According to ML-r2SCAN+rVV10, C6H6CrN4S2 [P212121] has a predicted hydrostatic deformation potential of the gap (dE_g/dlnV) of 0.99 eV. At the ML-r2SCAN+rVV10 level, Sr3InP4 [Pnma] shows a predicted hydrostatic deformation potential of the gap (dE_g/dlnV) of 0.18 eV. According to ML-r2SCAN+rVV10, Sr4Se3O [R-3m] has a predicted hydrostatic deformation potential of the gap (dE_g/dlnV) of 2.05 eV. According to ML-r2SCAN meta-GGA, BaSr2V2O8 [R-3m] has a predicted hydrostatic deformation potential of the gap (dE_g/dlnV) of -1.20 eV. At the ML-r2SCAN+U level, AsNiO4 [I41md] shows a predicted hydrostatic deformation potential of the gap (dE_g/dlnV) of 0.03 eV. According to ML-r2SCAN+rVV10, Sr2LaGaTe4 [P2/m] has a predicted hydrostatic deformation potential of the gap (dE_g/dlnV) of 4.46 eV. At the ML-r2SCAN+rVV10 level, Cs3AgS2 [P2] shows a predicted hydrostatic deformation potential of the gap (dE_g/dlnV) of -2.13 eV. At the ML-r2SCAN+rVV10 level, Rb2CdCoPb3S6 [P1] shows a predicted hydrostatic deformation potential of the gap (dE_g/dlnV) of 1.51 eV.